# Neural-network predictions for known or invented materials

Calculations on VGa2RhO7 (C2/c) with ML-DFT-r2SCAN yield a static ε_r of 20.

Calculations on Ga2S3 (Cm) with ML-r2SCAN and r2SCAN+rVV10 yield a static ε_r of 9.

Calculations on KZn2BiSe2Cl2O (R32) with ML-DFT-r2SCAN yield a static ε_r of 11.

Calculations on LiAlSe2 (P3c1) with ML-r2SCAN and r2SCAN+rVV10 yield a static ε_r of 8.

With ML-DFT-r2SCAN, we obtain for MgGa2SnH4 (Pmn2_1) a static ε_r of 13.

Calculations on Ca7GeN6 (Pbcn) with ML-DFT-r2SCAN yield a static ε_r of 18.

Calculations on Mg3Nb2O8 (Cmce) with ML-DFT-r2SCAN yield a static ε_r of 8.

Calculations on LaTaO4 (Cmmm) with ML-DFT-r2SCAN yield a static ε_r of 51.

Calculations on Be4WSe7 (F-43m) with ML-DFT-r2SCAN yield a static ε_r of 10.

With ML-HSEsol, we obtain for K2Zn5P4 (Cmcm) a static ε_r of 18.

With ML-DFT-r2SCAN, we obtain for La3AlO6 (Cmc2_1) a static ε_r of 17.

Calculations on Ba3Ra3Co2N4O2 (C2/m) with ML-r2SCAN and HSE06 yield a static ε_r of 28.

Calculations on AlTeO(ScO4)2 (P4/ncc) with ML-r2SCAN+U and HSE06 yield a static ε_r of 12.

Calculations on MgZnS2 (I-42d) with ML-r2SCAN and r2SCAN+rVV10 yield a static ε_r of 7.

Calculations on Zn2PbO4 (Pbam) with ML-DFT-r2SCAN yield a static ε_r of 20.

With ML-DFT-r2SCAN, we obtain for CuBaAlS3 (Cm) a static ε_r of 11.